| Compound | Symmetry | Theory | Debye temperature [K] |
|---|---|---|---|
| Sr12Mn6O23 | P-1 | ML-r2SCAN+U | 517 |